# Values estimated by a neural network for possibly hypothetical materials (not simulated directly)

Formula	Symmetry	System	Theory	Remark	Result
Ba2CuB	Amm2	-	ML-HSE06	-	predicted E_gap 0.00 eV
VIr/GaN(10-10) metal-semiconductor junction	-	-	ML-r²SCAN	-	γ_int 1.80 J m⁻²
P4_2/mnm GeO2(100) on a P2_1/m HfS3(001) substrate, fit 2	-	-	ML-r²SCAN+rVV10 with HSE06 band edges	-	VBM of GeO2 relative to HfS3 -2.86 eV
body-centered cubic Mo	-	Ni as a dilute alloying solute	ML-r²SCAN	-	ΔH_sol (elemental solute reference) 0.87 eV
SiPO3N	P1	-	ML-r²SCAN	-	K_0 50.1 GPa
(101) AgC5O3NH4P surface	C2	from the bulk band edges	ML-HSE06	-	ionization potential 6.76 eV
K2TiO2S	C2/c	-	ML-r²SCAN	-	effective mass of holes 1.86 m_0
Au(111) on a WO3(001) substrate	-	-	ML-r²SCAN+rVV10 with HSE06 band edges	-	n-type Schottky barrier 0.41 eV
AlZn/Al2O3 gate stack	-	-	ML-r²SCAN	a learned potential made the glass	unrelaxed interfacial separation energy per unit area 1.41 J m⁻²
Fm-3m KCl(100) on a P6_3mc AlN(10-10) substrate	-	-	ML-r²SCAN+rVV10 with HSE06 band edges	-	VBM of KCl relative to AlN -2.23 eV
BeGa on amorphous HfO2	-	-	ML-r²SCAN	a learned potential made the glass; this method failed a lab check	effective gate work function φ_m,eff 3.58 eV
Mg8TaPo3Mo3Se9	P1	at 300 K	ML-r²SCAN+rVV10	-	lattice thermal conductivity κ_l in the absence of isotopic disorder 2.63 W m-1 K-1
amorphous SiO2-Sc2O3 (molar ratio 92.5:7.5)	-	-	ML-r²SCAN+rVV10	a learned potential made the glass	Young's modulus of elasticity 66 GPa
face-centered cubic Al	-	Se as a dilute alloying solute	ML-r²SCAN	-	ΔH_sol (elemental solute reference) 1.04 eV
V5Zn2	I4/mmm	-	ML-r²SCAN	-	bare plasma frequency ω_pl 3.14 eV
LiYBe3Se4S	R3m	-	ML-GW (G₀W₀@r²SCAN)	-	predicted E_gap 3.12 eV
(10-10) langasite-type Sr3Ga2Ge4O14 surface	-	-	ML-r²SCAN	-	ionization potential 6.33 eV
amorphous SiO2-Al2O3 (molar ratio 88.9:11.1)	-	-	ML-r²SCAN	a learned potential made the glass	formation energy per atom (ΔE_f) -2.93 eV per atom
Li3Sc3HfS8	R-3m	-	ML-r²SCAN	-	effective mass of holes 0.80 m_0
Zn(0001) on a CaF2(111) substrate	-	-	ML-r²SCAN+rVV10 with HSE06 band edges	-	n-type Schottky barrier 3.68 eV
(010) Na4GaAl2Si3O12Br surface	Cc	-	ML-r²SCAN	-	surface energy 1.17 J m⁻²
Fm-3m CaF2(110) on an I-42d CdSnP2(110) substrate	-	-	ML-r²SCAN+rVV10 with HSE06 band edges	-	VBM of CaF2 relative to CdSnP2 -5.09 eV
AuIn2/GaN(10-10) metal-semiconductor junction	-	-	ML-r²SCAN with HSE06 band edges	this method failed a lab check	n-type Schottky barrier 1.14 eV
amorphous SiO2-Ta2O5 (molar ratio 90.7:9.3)	-	-	an ML model of a learned potential	-	mass density ρ_m 3.02 g cm⁻³
SmMnSbO	P4/nmm	-	ML-r²SCAN	-	formation energy per atom -1.99 eV per atom
(310) Ca3SiO5 surface	I4/mcm	from the bulk band edges	ML-r²SCAN	-	ionization potential 3.55 eV
ScIrAl2	Cmcm	neutral Al vacancy, Al-rich	ML-PBEsol	-	energy of formation 2.64 eV
ZnS	F-43m	(110) surface	ML-r²SCAN+rVV10	-	ionization potential 6.32 eV
Y3BiTe	Pnma	-	ML-r²SCAN+rVV10	-	predicted E_gap 0.00 eV
(11-20) Sr7Ca10Si7As2O36 surface	R-3m	-	ML-r²SCAN	-	ΔE_H2O* (r2SCAN) -1.24 eV
Na4Hg16Sb4Te9Se3	Cm	-	ML-HSE06	-	predicted E_gap 0.21 eV
ScInFe3Co3Ru4	Pmmm	-	ML-r²SCAN	-	predicted E_gap 0.00 eV